| Compound | Space group | Case | Method | Remark | Result |
|---|---|---|---|---|---|
| indium phosphide/InAs0.1875P0.8125 heterojunction (substrate: In0.5625Al0.4375As(001)) | - | - | ML-HSE06+SOC | this method failed a lab check | hole barrier from the first layer into the second -0.10 eV |
| orthorhombic dysprosium chromite | - | interstitial hydrogen | an ML model of the study of a defect (r²SCAN, against HSE06's band edges) | further charges may be stable | defect's formation energy in mid-gap, under the growth that favours it 1.74 eV |
| YPt3 contact on β-Ga2O3(001) | - | - | ML-r2SCAN | - | interface energy 0.24 J/m² |
| zirconia with a crystalline Zr3BaN4 metal gate, interfacial oxygen 2 nm⁻² | - | - | ML-r2SCAN | a learned potential made the glass | unrelaxed work of separation 3.73 J/m² |
| alumina with a Hf3Lu metal gate, interfacial oxygen 7 nm⁻² | - | - | ML-r2SCAN | a learned potential made the glass; this method failed a lab check | effective work function 3.30 eV |
| hexagonal Ti2AlC(0001)/monoclinic Nb6C5(021) junction | - | - | ML-r²SCAN+rVV10 | this method failed a lab check | work of separation 4.27 J/m² |
| Cd2Tl | P6/mmm | - | ML-r2SCAN | - | energy of formation 0.05 eV/atom |
| film of gallium oxide on germanium | - | - | ML-r²SCAN with hybrid band edges | a learned potential made the glass; this method failed a lab check | electron barrier 0.29 eV |